Task: estimate the ML-r2SCAN+rVV10 result for (XeF2)(N2O4) (space group P-1).
Answer: incompressibility K 13 GPa

Task: estimate the ML-r2SCAN meta-GGA result for YCuSnGe2Au (space group Cm).
Answer: incompressibility K 86 GPa